| formula | symmetry | case | theory | remark | result |
|---|---|---|---|---|---|
| Al₂CoNi₆ | P6̄2m | - | ML-DFT-r2SCAN | - | shear modulus 76 GPa |
| BaCa2Se3 | P-3m1 | - | ML-r2SCAN and r2SCAN+rVV10 | - | electronic permittivity 5.03 |
| rhombohedral ferric oxide (0001) with an orthorhombic chrome carbide (001) overlayer | - | - | ML-r2SCAN+rVV10 | this method failed a lab check | work of separation 3.08 J/m² |
| In₃Pt₅(100) surface | Pbam | - | ML-DFT-r2SCAN | - | surface energy 1.21 J/m2 |
| Se₀.₆₂Ge₀.₂₆As₀.₁₂ glass | - | - | ML-r2SCAN+D3 | a learned potential made the glass | formation energy -0.13 eV/atom |
| Al₂TiCa₂Si₃O₁₃ | Cmc2₁ | temp. 300 K | ML-DFT-r2SCAN | - | isotopically pure lattice thermal conductivity 2.57 W/(m K) |
| CuGeSi2P4 | I-4 | - | ML-DFT-HSE06 | - | estimated band gap 0.00 eV |
| Nb₄P₃N(601) surface | C2/m | - | ML-DFT-r2SCAN | - | surface energy 1.63 J/m2 |
| GaNi₆As | P4/mmm | - | ML-r2SCAN+rVV10 | - | bulk modulus 214 GPa |
| NiSrGe₂ | Cmcm | - | ML-PBEsol with spin–orbit coupling | - | resistivity at 300 K 27.3 μΩ cm |
| PuScRa₂O₆ | P2₁ | O vacancy (V_O) | ML-DD-RSH-CAM | further charges may be stable | transition level above valence band (+1/0) 3.51 eV |
| Rh₁₅La₅B₄(113) surface | P4/mmm | - | ML-DFT-r2SCAN | - | adsorption energy of F by r2SCAN -1.92 eV |
| NiNb₄₈Si₁₅ | P1 | - | ML-DFT-r2SCAN | - | shear modulus 80 GPa |
| KTaₓNb₁₋ₓO₃ (x = 0.75)/PbHfₓGe₁₋ₓO₃ (x = 0.5) interface, (001) orientation, at the in-plane lattice constant of SrTiO₃ | - | - | an ML model of a dielectric-dependent hybrid with spin–orbit coupling | this method failed a lab check | electron barrier from the first layer into the second 0.60 eV |
| La₀.₅Y₀.₅Al₀.₇₅In₀.₂₅O₃/sodium antimonate interface, (001) orientation, at the in-plane lattice constant of CaTiO₃ | - | - | an ML model of a dielectric-dependent hybrid with spin–orbit coupling | this method failed a lab check | hole barrier from the first layer into the second 0.78 eV |
| F-43m GaN(110) on I4/mmm Rb2CaH4(001), fit 2 | - | - | ML-r2SCAN+rVV10 with HSE06 band edges | - | valence offset (film less substrate) 1.49 eV |
| GaP/In0.125Ga0.875As0.875P0.125 on AlAs(001) | - | - | ML-HSE06 with spin–orbit coupling | this method failed a lab check | hole barrier from the first layer into the second -0.24 eV |
| Ba2Ti4O9F2 | C2/m | In on Ti's site | ML-DFT-HSE06 | further charges may be stable | transition level above valence band (0/-1) 0.85 eV |
| AgCu₂Ba(101̄7) surface | R3̄m | - | ML-DFT-r2SCAN | - | work function 2.75 eV |
| MgZn₅La₆ | Immm | - | ML-DFT-r2SCAN | - | formation energy -0.28 eV/atom |
| β-(InₓGa₁₋ₓ)₂O₃ (x = 0.25)/β-(AlₓGa₁₋ₓ)₂O₃ (x = 0.375) interface, (010) orientation, at the in-plane lattice constant of β-In₀.₂₅Ga₁.₇₅O₃ | - | - | an ML model of a dielectric-dependent hybrid with spin–orbit coupling | this method failed a lab check | hole barrier from the first layer into the second -0.03 eV |
| two-layer CuInTi₂Se₆ slab | - | - | ML-r2SCAN+rVV10 | this method failed a lab check | work of separation 0.334 J/m² |
| Ti₃Ni gate electrode on amorphous zirconia | - | - | ML-DFT-r2SCAN | a learned potential made the glass | unrelaxed work of separation 4.27 J/m² |
| Mn₂CaAsN | P1 | - | ML-DFT-HSE06 | - | electronic permittivity 10.4 |